formula & space group & method & K0 [GPa] \\
\hline
WSe & P63/m & ML-DFT-LDA & 37.2 \\
CCaNW & C2/m & ML-r2SCAN+rVV10 & 174 \\
AlGeIr4Zn2 & P4/mmm & ML-r²SCAN & 249 \\
F6MnSn2 & P-1 & ML-r2SCAN+U+rVV10 & 26.1 \\
Lu2O7V2 & I-4m2 & ML-r²SCAN & 179 \\
V2W & P-3m1 & ML-r²SCAN & 232 \\
Si3V2Zn & P-1 & ML-r²SCAN & 153 \\
Fe2I6Li & C2/c & ML-r²SCAN & 8.7 \\
AgCuU & P21 & ML-r²SCAN & 92 \\
MgO4Ta2 & Fd-3m & ML-r2SCAN+U & 189 \\
Cs3Sc3CoCu2SiS10 & P21/c & ML-r²SCAN & 37.5 \\
CrN3ScTi & Imm2 & ML-r²SCAN & 247 \\